Learned estimates of DFT results

MgTe6Mo2C3N6 (space group No. 166)
functional: ML-r²SCAN
estimated band gap: 0.14 eV